Machine-learning estimates, not calculations

CuAu-I ordered InGaAs2 (P-4m2), Si on Ga's site next to interstitial vanadium (V, which isn't a vacancy), an ordered alloy by ML-estimated HSE06 hybrid DFT => pair binding energy for (Si(Ga)–vanadium(i))[2+] formed from Si(Ga)[+] + vanadium(i)[+] (isolated defects minus complex) -0.18 eV
bixbyite In2O3 (Ia-3), one Li atom in place of a host In atom and Ge substituting for In side by side by ML-predicted HSE06 (remark: shallow levels aren't counted) => transition level above valence band (+1/0) 0.79 eV
zinc-blende GaSb, Be_Ga substitution paired with a Sr_Ga substitution by ML-HSE06 => energy released by the reaction Be_Ga(-1) + Sr_Ga(-1) + h⁺ → Be_Ga–Sr_Ga(-1) 0.17 eV
CaF2 (Fm-3m), first-neighbour pair formed by La substituting for Ca and a single Ti atom replacing Ca by surrogate HSE06 => fixed-charge binding energy (q = -1) 0.64 eV
quartz (SiO2) (P3221), interstitial K atom and a single Fe atom replacing Si on neighbouring sites by ML-HSE06 => binding energy of the pair in charge state 0 1.28 eV
monoclinic HfO2 (P21/c), Nb substituting for Hf in the first coordination shell of the Ag_Hf substitutional defect by ML-HSE06 => pair binding energy at total charge 0 0.46 eV
wurtzite AlN, Ag on Al's site next to a vacancy of N by ML-HSE06 => charge-conserving binding energy for Ag_Al(0) + v_N(+2) → Ag_Al–v_N(+2) 2.85 eV
ceria (cerium dioxide) (Fm-3m), pair made of an interstitial iron atom and an interstitial vanadium atom by ML-estimated HSE (remark: shallow levels aren't counted) => (7+/6+) defect level above the top of the valence band 0.86 eV
4H-SiC, Be replacing a Si atom next to substitutional Sn on the C sublattice by ML-HSE06 (remark: shallow levels aren't counted) => distance of the +2/+1 level below the conduction band 2.79 eV
B4 ZnO, substitutional silver on the zinc sublattice next to a beryllium atom occupying a zinc site by ML-estimated HSE06 => binding energy (Fermi level at the conduction band's bottom) 0.2 eV
Al2O3 (R-3c), diffusing Cu interstitials, q = 0, corundum by surrogate HSE06 => migration energy 1.44 eV
rutile SnO2 (P42/mnm), 1NN complex of a single S atom replacing O with the B_Sn substitutional defect by ML-predicted HSE06 (remark: shallow levels aren't counted) => thermodynamic charge transition level (+3/+1) from the valence band 1.58 eV
orthorhombic Si2N2O, Nb on Si's site next to Y on Si's site by ML-predicted HSE06 => pair binding energy for a Fermi level at the valence band's top 0.16 eV
beta-Si3N4, complex formed by Be at an interstitial site and vanadium at an interstitial site by surrogate HSE06 (remark: shallow levels aren't counted) => (4+/3+) thermodynamic transition level above the valence band edge 1.34 eV
wurtzite GaN, Zr interstitial with charge +4 by surrogate HSE06 => long-range migration barrier 1.75 eV
zinc-blende ZnTe, sulfur on the tellurium site beside cadmium replacing a zinc atom by ML-predicted HSE06 => energy lowering upon pairing, Cd_Zn(0) + S_Te(0) → Cd_Zn–S_Te(0) 0.22 eV